Specification: ML-estimated IP of Sr4P2Se, 3.51 eV